Machine-learning estimates for known or invented materials:

When Na3Cd2RuO6 (C2/m) is calculated with ML-r2SCAN, the predicted band gap Eg is 1.3 eV.